| Formula | Symmetry | Case | Method | IP [eV] |
|---|---|---|---|---|
| Sr₂SiSe₄ | P2₁/m, monoclinic | (101̄)-oriented surface, from the bulk band edges | ML-HSE | 4.75 |
| Sr₂IrO₅ (strontium iridium oxide) | Pnma, orthorhombic | (101)-oriented surface, from the bulk band edges | ML-HSE | 5.71 |
| TiO₂ (titanium oxide) | P3₂21, trigonal | (011̄1)-oriented surface, from the bulk band edges | ML-r²SCAN | 8.25 |
| SrLaBi₂O₆ (strontium lanthanum bismuth oxide) | P2₁, monoclinic | (100)-oriented surface, from the bulk band edges | ML-r²SCAN+rVV10 | 4.18 |